Estimates for ideal, clean interfaces

| Compound | Functional | Remark | Work of separation [J/m^2] |
|---|---|---|---|
| Fm-3m ScS(100) on Pnma Sr2Si(001) | estimated r2SCAN+rVV10 | this method failed a lab check: work of separation | 0.63 |